Estimated by a model fitted to DFT

Crystal, Method, Remark, Work of separation [J/m²]
I4/mcm W2B(101) on P63/mmc Ti(10-10), ML-estimated r2SCAN+rVV10, -, 5.6
ZnSb₂O₆(100) [P4₂/mnm]/InI(010) [Cmcm] stack, ML-estimated r2SCAN+rVV10, -, 0.6
P63/mcm Zr5Al3C(0001) on Pnma PtSi(101), ML-estimated r2SCAN+rVV10, -, 3.53
V₅Si₃(100) [I4/mcm]/MgTa₂O₆(100) [P4₂/mnm] stack, ML-estimated r2SCAN+rVV10, this method failed a lab check: work of separation, 2.16
R-3m PdCoO2(01-12) on Cmcm ZrSi2(021), ML-estimated r2SCAN+rVV10, -, 2.39
Rb₂PtCl₆(111) [Fm-3m]/Pd₃P₂S₈(0001) [P-3m1] stack, ML-estimated r2SCAN+rVV10, -, 0.12
Y₂Ti₂O₇(100) [Fd-3m]/ZnAl₂S₄(100) [Fd-3m] stack, ML-estimated r2SCAN+rVV10, -, 1.49
I4/m Zr5Te4(110) on I4/mcm RbN3(101), ML-estimated r2SCAN+rVV10, this method failed a lab check: work of separation, 0.62